formula & space group & functional & wavelength of the dip in R(λ) [nm] \\
\hline
CaCu2 & I41/amd & ML-r²SCAN & 571 \\
CrPdGa2 & P4/mmm & ML-r²SCAN & 560 \\
MgNi2Sn2Pt2Rh9 & Cmmm & ML-r²SCAN & 519 \\
monoclinic Al₁₂Pd₇S₂ & C2/m, no. 12 & ML-r²SCAN & 454 \\
monoclinic Al₆As₂SbSe₃ & C2/m, no. 12 & ML-r²SCAN & 637 \\
cubic Mn₂NbW & Fm3̄m, no. 225 & ML-r²SCAN & 482 \\
orthorhombic As₂GeTeY₄ & Cmc2₁, no. 36 & ML-r2SCAN+rVV10 & 545 \\
tetragonal Ca₂SbSn₃Zn₄ & P4̄m2, no. 115 & ML-r²SCAN & 642 \\
Y12Zn3Fe4Pd2Pt6 & P3m1 & ML-r²SCAN & 450 \\
cubic HfNiPdRh & F4̄3m, no. 216 & ML-r²SCAN & 536 \\
cubic Ca₃Cu₄In₄ & I4̄3m, no. 217 & ML-r²SCAN & 492 \\
monoclinic AsSSc₄Se₂ & P2/m, no. 10 & ML-r²SCAN & 527 \\